Estimates from a network trained on simulations for real and hypothetical materials (not simulated directly):

In0.875Al0.125As0.3125P0.6875/In0.1875Ga0.8125As0.25P0.75 heterojunction on GaAs(001)
functional: ML-HSE06 + spin-orbit coupling
remark: this method failed a lab check
conduction band offset of In0.1875Ga0.8125As0.25P0.75 with respect to In0.875Al0.125As0.3125P0.6875: 0.3 eV

In0.25Ga0.75As0.3125P0.6875/GaAs heterojunction on GaAs0.4375P0.5625(001)
functional: ML-HSE06 + spin-orbit coupling
remark: this method failed a lab check
conduction band offset of GaAs with respect to In0.25Ga0.75As0.3125P0.6875: -0.1 eV

AlxGa1−xAs (x = 0.8125)/AlAs1−xPx (x = 0.5625) heterojunction on GaAs(001)
functional: ML-HSE06 + spin-orbit coupling
remark: this method failed a lab check
conduction band offset of AlAs0.4375P0.5625 with respect to Al0.8125Ga0.1875As: -0.4 eV

CdxMg1−xSe (x = 0.1875)/AlxGa1−xAs (x = 0.875) heterojunction on GaAs(001)
functional: ML-HSE06 + spin-orbit coupling
remark: this method failed a lab check
conduction band offset of Al0.875Ga0.125As with respect to Cd0.1875Mg0.8125Se: 0.2 eV

AlxGa1−xN (x = 0.9375)/In0.25Al0.4375Ga0.3125N heterojunction on GaN(0001)
functional: ML-HSE06 + spin-orbit coupling
remark: this method failed a lab check
conduction band offset of In0.25Al0.4375Ga0.3125N with respect to Al0.9375Ga0.0625N: -1.4 eV

AlAs/Zn0.75Cd0.25Se on GaAs(110)
functional: ML-HSE06 + spin-orbit coupling
remark: this method failed a lab check
conduction band offset of Zn0.75Cd0.25Se with respect to AlAs: -0.4 eV

In0.1875Al0.25Ga0.5625As/In0.5Al0.1875Ga0.3125P on GaAs(110)
functional: ML-HSE06 + spin-orbit coupling
remark: this method failed a lab check
conduction band offset of In0.5Al0.1875Ga0.3125P with respect to In0.1875Al0.25Ga0.5625As: 0.2 eV

GaAs/GaAs1−xPx (x = 0.4375) heterojunction on GaP(110)
functional: ML-HSE06 + spin-orbit coupling
remark: this method failed a lab check
conduction band offset of GaAs0.5625P0.4375 with respect to GaAs: 0.1 eV